Surrogate-model predictions

[ML-estimated r2SCAN+rVV10] Ca (111)/Ni2Si (210) (remark: this method has passed no lab check, and failed one on pairs that react): work of separation = 2.41 J/m²
[ML-estimated r2SCAN+rVV10] TbAs (100) deposited on hexagonal MoS2 (0001) (remark: this method failed a lab check: work of separation): work of separation = 0.5 J/m²
[ML-estimated r2SCAN+rVV10] Fd-3m Si(111) on Fm-3m SrCl2(110): work of separation = 0.7 J/m²
[ML-estimated r2SCAN+rVV10] Cu (001)/baddeleyite-structured HfO2 (001) (remark: this method failed a lab check: a work of adhesion's change between two substrates): work of separation = 1.28 J/m²
[ML-estimated r2SCAN+rVV10] Ra (100) deposited on Ti3SiC2 (0001): work of separation = 1.85 J/m²
[ML-estimated r2SCAN+rVV10] Ni (001)/W2B (101) (remark: this method has passed no lab check, and failed one on pairs that react): work of separation = 5.01 J/m²
[ML-estimated r2SCAN+rVV10] P-62m TaN(10-10) on I4/mcm Zr2Si(101): work of separation = 3.96 J/m²
[ML-estimated r2SCAN+rVV10] Y (0001)/TaN-terminated tungsten carbide-structured TaN (10−11) (remark: this method has passed no lab check, and failed one on pairs that react): work of separation = 3.62 J/m²
[ML-estimated r2SCAN+rVV10] HfGe2 (010) deposited on Pt2Si (101): work of separation = 3.15 J/m²
[ML-estimated r2SCAN+rVV10] P42/mnm CrO2(100) on P42/mnm TiO2(100) (remark: this method failed a lab check: work of separation): work of separation = 2.52 J/m²
[ML-estimated r2SCAN+rVV10] Mo (100) deposited on AcOCl (001) (remark: this method failed a lab check: work of separation): work of separation = 0.89 J/m²
[ML-estimated r2SCAN+rVV10] ZnP2 (001) deposited on GeAsSe (001): work of separation = 0.35 J/m²